# Machine-learning estimates for materials that may not exist

When C9H13NO3S2 (No. 31) is calculated with ML-HSE06 (remark: without LO-TO splitting), the highest-frequency Γ mode without LO–TO splitting is 3234 cm-1. When C36H26N8 (No. 2) is calculated with ML-r2SCAN (remark: without LO-TO splitting), the highest-frequency Γ mode without LO–TO splitting is 3271 cm-1. We ran ML-r2SCAN on Ga2Al2Sb2S9 (No. 55) (remark: without LO-TO splitting) and found that its highest-frequency Γ mode without LO–TO splitting is 467 cm-1. When Sr3Y2O5Se (P-1) is calculated with ML-r2SCAN (remark: without LO-TO splitting), the highest-frequency Γ mode without LO–TO splitting is 579 cm-1. We ran ML-r2SCAN on ThS (P4/nmm) (remark: without LO-TO splitting) and found that its highest-frequency Γ mode without LO–TO splitting is 264 cm-1. When Ti3Mn2Ag (No. 123) is calculated with ML-r2SCAN (remark: without LO-TO splitting), the highest-frequency Γ mode without LO–TO splitting is 303 cm-1. When SrAgAuSnS4 (I-4) is calculated with ML-r2SCAN+rVV10 (remark: without LO-TO splitting), the highest-frequency Γ mode without LO–TO splitting is 353 cm-1. When NaVO(PO4) (No. 14) is calculated with ML-r2SCAN+U (remark: without LO-TO splitting), the highest-frequency Γ mode without LO–TO splitting is 1134 cm-1. We ran ML-r2SCAN on MoP2O7 (No. 14) (remark: without LO-TO splitting) and found that its highest-frequency Γ mode without LO–TO splitting is 1263 cm-1. We ran ML-r2SCAN on La4Zr4TeS3O10 (No. 139) (remark: without LO-TO splitting) and found that its highest-frequency Γ mode without LO–TO splitting is 780 cm-1. When TiSnO4 (No. 65) is calculated with ML-r2SCAN (remark: without LO-TO splitting), the highest-frequency Γ mode without LO–TO splitting is 786 cm-1. When CuFe(PO4)2 (No. 146) is calculated with ML-r2SCAN+U (remark: without LO-TO splitting), the highest-frequency Γ mode without LO–TO splitting is 1079 cm-1. We ran ML-r2SCAN on La3Si6N11 (Pmm2) (remark: without LO-TO splitting) and found that its highest-frequency Γ mode without LO–TO splitting is 1094 cm-1. We ran ML-r2SCAN+U on NdMn(SeO3)2Cl (No. 2) (remark: without LO-TO splitting) and found that its highest-frequency Γ mode without LO–TO splitting is 849 cm-1. We ran ML-r2SCAN on Sr4AlTaO8 (No. 65) (remark: without LO-TO splitting) and found that its highest-frequency Γ mode without LO–TO splitting is 827 cm-1. When Tl2PuF6 (Ccc2) is calculated with ML-r2SCAN+U (remark: without LO-TO splitting), the highest-frequency Γ mode without LO–TO splitting is 497 cm-1.